# Machine-learning estimates for known or invented materials

We ran ML-r2SCAN + spin-orbit coupling on Cs₂SrCdBiSb [Pmc2₁, orthorhombic] and found that its conduction spin splitting coefficient α is 0.7243 eV Å.
When LaAuO₃ [Pbcm, orthorhombic] is calculated with ML-r2SCAN + spin-orbit coupling, the conduction spin splitting coefficient α is 0.0000 eV Å.
We ran ML-r2SCAN + spin-orbit coupling on C₁₅H₁₄N₂OS [P-1, triclinic] and found that its conduction spin splitting coefficient α is 0.0000 eV Å.
We ran ML-r2SCAN + spin-orbit coupling on RbAsF₆ [R-3, rhombohedral] and found that its conduction spin splitting coefficient α is 0.0000 eV Å.